Machine-learning estimates, not calculations

When the Nb-Li pair (Nb_Hf–Li_i) in m-HfO2 is calculated with estimated HSE06 (remark: shallow levels aren't counted), the charge-state transition level (1−/2−) referenced to the VBM is 5.66 eV.

We ran ML-HSE06 on Sc on Al's site next to a vacancy of O in theta-Al2O3 (C2/m) (remark: shallow levels aren't counted) and found that its charge-state transition level (0/1−) referenced to the VBM is 6.03 eV.

When the Ag-C pair (Ag_Zn–C_i) in wurtzite ZnO is calculated with surrogate HSE06, the Eb (Ag_Zn^{0} + C_i^{2+} → (Ag_Zn-C_i)^{2+}, positive means attraction) is 0.8 eV.

When the Sn-Ti pair (Sn_Y–Ti_Y) in cubic Y2O3 is calculated with estimated HSE06, the Eb (Sn_Y^{1-} + Ti_Y^{1-} → (Sn_Y-Ti_Y)^{2-}, positive means attraction) is 0.17 eV.

We ran surrogate HSE06 on the Cl-O pair (Cl_i–O_i) in cubic GaAs (remark: shallow levels aren't counted) and found that its charge-state transition level (1+/1−) referenced to the VBM is 0.73 eV.

When the As-K pair (As_In–K_i) in bixbyite In2O3 is calculated with surrogate HSE06, the Eb (As_In^{2+} + K_i^{1+} → (As_In-K_i)^{3+}, positive means attraction) is -0.37 eV.

When the O-Sb pair (O_Sn–Sb_Sn) in rutile SnO2 (P42/mnm, #136) is calculated with surrogate HSE06, the Eb (neutral pair from neutral constituents, positive means attraction) is 0.95 eV.

When the In-Sc pair (In_W–Sc_W) in 2H-WSe2 is calculated with ML-predicted HSE06 (remark: shallow levels aren't counted), the charge-state transition level (1−/2−) referenced to the VBM is 0.97 eV.

When the Si-vacancy pair (Si_N–V_Ga) in wurtzite GaN is calculated with surrogate HSE06, the Eb (Si_N^{3+} + V_Ga^{1+} + h⁺ → (Si_N-V_Ga)^{5+}, positive means attraction) is 7.78 eV.

We ran estimated HSE06 on Ba on Zr's site next to S on O's site in monoclinic ZrO2 (P21/c) and found that its Eb (Ba_Zr^{2-} + S_O^{2+} → (Ba_Zr-S_O)^{0}, positive means attraction) is 1.77 eV.

When the Be-Fe pair (Be_Ga–Fe_i) in beta-Ga2O3 (C2/m, #12) is calculated with ML-predicted HSE06, the Eb (Be_Ga^{1-} + Fe_i^{2+} → (Be_Ga-Fe_i)^{1+}, positive means attraction) is 1.69 eV.

We ran ML-HSE06 on Ge on Zn's site next to interstitial N in InGaZnO4 (P2/m) (an ordered alloy) and found that its Eb (n-type limit, EF = Ec, positive means attraction) is 1.18 eV.

We ran estimated HSE06 on interstitial C next to interstitial Li in 2H-MoS2 (P63/mmc) (remark: shallow levels aren't counted) and found that its charge-state transition level (3+/2+) under the CBM is 1.39 eV.

When Re interstitial migration in 3C-SiC (neutral) is calculated with surrogate r2SCAN, the migration barrier is 1.73 eV.

When La on Zn's site next to O on Te's site in ZnTe (F-43m) is calculated with estimated HSE06 (remark: shallow levels aren't counted), the charge-state transition level (1+/1−) referenced to the VBM is 2.17 eV.

When the vacancy-Ni pair (V_Si–Ni_i) in diamond cubic Si is calculated with ML-predicted HSE06, the Eb (V_Si^{1-} + Ni_i^{0} → (V_Si-Ni_i)^{1-}, positive means attraction) is 1.48 eV.

When the B-Si pair (B_Ca–Si_F) in CaF2 (Fm-3m, #225) is calculated with estimated HSE06, the Eb (B_Ca^{1+} + Si_F^{3+} → (B_Ca-Si_F)^{4+}, positive means attraction) is 2.24 eV.

We ran estimated HSE06 on the Hf-W pair (Hf_Al–W_Al) in zinc-blende AlAs and found that its Eb (EF = Ev + Eg/2, positive means attraction) is -0.07 eV.

When the Zn-Cl pair (Zn_Al–Cl_i) in rhombohedral LaAlO3 (R-3c, #167) is calculated with estimated HSE06 (remark: shallow levels aren't counted), the charge-state transition level (0/1−) referenced to the VBM is 2.31 eV.

We ran ML-predicted HSE06 on Nb on Mg's site next to interstitial Fe in MgO (Fm-3m) and found that its Eb (Nb_Mg^{0} + Fe_i^{0} + e⁻ → (Nb_Mg-Fe_i)^{1-}, positive means attraction) is 1.05 eV.

When the Cu-S pair (Cu_Si–S_O) in low quartz (SiO2) is calculated with estimated HSE06, the Eb (Cu_Si^{1+} + S_O^{1+} → (Cu_Si-S_O)^{2+}, positive means attraction) is 6.48 eV.

We ran ML-estimated HSE06 on the Hf-Mg pair (Hf_Zr–Mg_Zr) in ZrSiO4 (I41/amd, #141) (remark: shallow levels aren't counted) and found that its charge-state transition level (1+/0) under the CBM is 6.04 eV.

We ran ML-estimated HSE06 on the Ca-Ta pair (Ca_Zn–Ta_Zn) in zinc-blende ZnS (F-43m, #216) (remark: shallow levels aren't counted) and found that its charge-state transition level (1+/0) referenced to the VBM is 2.87 eV.

When Ta migration by the interstitial mechanism in BAs (F-43m) (zinc-blende, charge +4) is calculated with ML-r2SCAN, the migration barrier is 2.6 eV.